Ca3CuSc2 (space group P4/mmm, #123) by ML-r²SCAN => stiffness matrix element C44 20.8 GPa
NiMo4 (space group C2/m, #12) by ML-r²SCAN => stiffness matrix element C44 107.8 GPa
Sc5Y2 (space group I4/mmm) by ML-r²SCAN => stiffness matrix element C44 42.7 GPa
Ca4YTlPt2O12 (space group Pmc2_1, #26) by ML-r²SCAN => stiffness matrix element C44 56.4 GPa
CoSnGe (space group Pmc2_1, #26) by ML-r²SCAN => stiffness matrix element C44 50.6 GPa
HfZnAl (space group P6_3/mmc, #194) by ML-r²SCAN => stiffness matrix element C44 102.3 GPa
Hf9In3C2 (space group P-3m1) by ML-r²SCAN => stiffness matrix element C44 60.4 GPa
SrAg3In2 (space group C2/m, #12) by ML-r²SCAN => stiffness matrix element C44 23.6 GPa